Estimates for ideal, clean interfaces

Q: What does ML-r2SCAN+rVV10 give for Ti2GaN (0001) on a NbP (103) substrate?
A: The separation work is 4.4 J m-2.

Q: What does ML-r2SCAN+rVV10 give for TiC (100) on a CaTe (100) substrate (remark: this method failed a lab check: work of separation)?
A: The separation work is 0.5 J m-2.

Task: estimate the ML-r2SCAN+rVV10 result for V3S (100) on a LaOBr (001) substrate (remark: this method failed a lab check: work of separation).
Answer: separation work 0.8 J m-2

Task: estimate the ML-r2SCAN+rVV10 result for Pnma Ni3B(010) on Im-3m Na(110).
Answer: separation work 1.7 J m-2

Q: What does ML-r2SCAN+rVV10 give for the interface between Sn (100) and V2O5 (001) (remark: this method failed a lab check: a work of adhesion's change between two substrates)?
A: The ideal work of separation (W_sep) is 0.7 J m-2.

Q: What does ML-r2SCAN+rVV10 give for Ga2Se3 (010) on a Gd3BiO3 (001) substrate?
A: The separation work is 0.9 J m-2.

Q: What does ML-r2SCAN+rVV10 give for the interface between Ir (111) and N-terminated tungsten carbide-structured TaN (10−12) (remark: this method has passed no lab check, and failed one on pairs that react)?
A: The ideal work of separation (W_sep) is 2.8 J m-2.

Task: estimate the ML-r2SCAN+rVV10 result for CoSi2 (110) on a CaPtO3 (110) substrate (remark: this method failed a lab check: work of separation).
Answer: separation work 3.5 J m-2

Task: estimate the ML-r2SCAN+rVV10 result for Pnma IrSi(101) on P-3m1 Nd2O3(0001) (remark: this method failed a lab check: work of separation).
Answer: separation work 1.5 J m-2

Q: What does ML-r2SCAN+rVV10 give for Fm-3m Mg2Sn(111) on P212121 ZnO2H2(010)?
A: The separation work is 1.5 J m-2.

Task: estimate the ML-r2SCAN+rVV10 result for TbMg (100) on an YCo5 (10-10) substrate.
Answer: separation work 3.5 J m-2

Task: estimate the ML-r2SCAN+rVV10 result for cubic CuI (110) on a K3Bi (0001) substrate.
Answer: separation work 0.4 J m-2

Q: What does ML-r2SCAN+rVV10 give for Ru2Si (100) on a TaSe3 (10-1) substrate?
A: The separation work is 1.6 J m-2.

Q: What does ML-r2SCAN+rVV10 give for the interface between Cr (110) and SrO (110) (remark: this method failed a lab check: a work of adhesion's change between two substrates)?
A: The ideal work of separation (W_sep) is 1.8 J m-2.

Task: estimate the ML-r2SCAN+rVV10 result for R-3 Mo3Te4(11-20) on I4/mmm In(001).
Answer: separation work 1 J m-2

Task: estimate the ML-r2SCAN+rVV10 result for tetragonal MoO2 (001) on a Pt2Si (101) substrate.
Answer: separation work 1.6 J m-2

Q: What does ML-r2SCAN+rVV10 give for CoPt (100) on a MgF2 (110) substrate (remark: this method failed a lab check: work of separation)?
A: The separation work is 0.6 J m-2.

Q: What does ML-r2SCAN+rVV10 give for LaCd (111) on a Fe4N (111) substrate?
A: The separation work is 2.9 J m-2.

Task: estimate the ML-r2SCAN+rVV10 result for Ta4N5 (100) on a Co2B (110) substrate.
Answer: separation work 4.3 J m-2

Task: estimate the ML-r2SCAN+rVV10 result for Cu(111) on Si-ended RuSi(111) (caesium chloride structure) (remark: this method has passed no lab check, and failed one on pairs that react).
Answer: ideal work of separation (W_sep) 3.2 J m-2

Q: What does ML-r2SCAN+rVV10 give for Fm-3m NiSi2(111) on C2/c LuNbO4(110) (remark: this method failed a lab check: work of separation)?
A: The separation work is 1.2 J m-2.

Task: estimate the ML-r2SCAN+rVV10 result for MgB2 (10-11) on a SrS (100) substrate (remark: this method failed a lab check: work of separation).
Answer: separation work 0.7 J m-2

Q: What does ML-r2SCAN+rVV10 give for Cs2TeCl6 (110) on a Na2Te (110) substrate?
A: The separation work is 0.3 J m-2.

Task: estimate the ML-r2SCAN+rVV10 result for C2/c YNbO4(010) on P3121 Te(10-10).
Answer: separation work 0.2 J m-2